formula  theory  remark  result
amorphous aluminum hafnium zirconium oxynitride (Al₀.₅₁Hf₀.₂₇Zr₀.₂₂O₀.₈₇₂N₀.₅₈₂)  ML-r²SCAN  a learned potential made the glass  static k value 17
amorphous Ge35S43Te22  ML-r2SCAN+rVV10  a learned potential made the glass  mass per unit volume 3.8 g/cc